{"formula": "SiMoS₄", "sg": "Pmma", "case": "neutral sulfur monovacancy, S-rich chemical potentials", "xc": "ML-HSE06+D3", "formation enthalpy [eV]": 2.51}
{"formula": "Fr₂Pd₃S₄", "sg": "Fmmm", "case": "neutral sulfur monovacancy, S-rich chemical potentials", "xc": "ML-r2SCAN", "formation enthalpy [eV]": 2.40}
{"formula": "BaCo₂In₉", "sg": "P6/mmm", "case": "neutral indium monovacancy, In-rich chemical potentials", "xc": "ML-r2SCAN", "formation enthalpy [eV]": 0.92}
{"formula": "CaY₂RhO₆", "sg": "P2₁/c", "case": "neutral rhodium monovacancy, Rh-rich chemical potentials", "xc": "ML-r2SCAN", "formation enthalpy [eV]": 4.72}
{"formula": "Ba₄Al₆O₁₂Te", "sg": "I4̄3m", "case": "neutral barium monovacancy, Ba-rich chemical potentials", "xc": "ML-r2SCAN", "formation enthalpy [eV]": 7.61}
{"formula": "CaMgAl₅Co₅P₂", "sg": "I4/mmm", "case": "neutral phosphorus monovacancy, P-rich chemical potentials", "xc": "ML-r2SCAN", "formation enthalpy [eV]": 3.31}
{"formula": "C₈H₆Mn₂O₆S₃", "sg": "P2₁/m", "case": "neutral carbon monovacancy, C-rich chemical potentials", "xc": "ML-r2SCAN", "formation enthalpy [eV]": 0.21}
{"formula": "GdPtGe", "sg": "Pmmn", "case": "neutral Gd vacancy, Gd-rich", "xc": "ML-r2SCAN", "formation enthalpy [eV]": 3.92}
{"formula": "Nb₆MnAl", "sg": "Pm3̄", "case": "neutral manganese monovacancy, Mn-rich chemical potentials", "xc": "ML-r2SCAN", "formation enthalpy [eV]": 2.95}
{"formula": "Ni5Ru4Si4", "sg": "I4/m", "case": "neutral Ni vacancy, Ni-rich", "xc": "ML-r2SCAN", "formation enthalpy [eV]": 1.05}
{"formula": "Sn₃CaIr₈", "sg": "R3m", "case": "neutral tin monovacancy, Sn-rich chemical potentials", "xc": "ML-r2SCAN", "formation enthalpy [eV]": 2.20}
{"formula": "Ni2Mn3O8", "sg": "Pmn21", "case": "neutral Mn vacancy, Mn-rich", "xc": "ML-r²SCAN+U+rVV10", "formation enthalpy [eV]": 8.68}
{"formula": "NaAg₂OsBr₈", "sg": "P2/m", "case": "neutral bromine monovacancy, Br-rich chemical potentials", "xc": "ML-r²SCAN+rVV10", "formation enthalpy [eV]": 0.98}
{"formula": "ZnSc₂S₄", "sg": "P2₁/c", "case": "neutral sulfur monovacancy, S-rich chemical potentials", "xc": "ML-r²SCANh", "formation enthalpy [eV]": 3.51}
{"formula": "Ho₂O₂S", "sg": "P3̄m1", "case": "neutral holmium monovacancy, Ho-rich chemical potentials", "xc": "ML-r2SCAN", "formation enthalpy [eV]": 12.39}
{"formula": "Hf8GeSi7", "sg": "Pm", "case": "neutral Ge vacancy, Ge-rich", "xc": "ML-r2SCAN", "formation enthalpy [eV]": 2.53}